1. La12Cu6RhO5 in I4/mmm: ML-r2SCAN+rVV10 formation energy -1.40 eV per atom
2. CaWOs in Imma: ML-r2SCAN+rVV10 formation energy 0.09 eV per atom
3. BiCl23PAs7S32 in P-42m: ML-r2SCANh formation energy -0.45 eV per atom
4. La3In3Ag2Rh4 in Pm: ML-DFT-PBEsol formation energy -0.55 eV per atom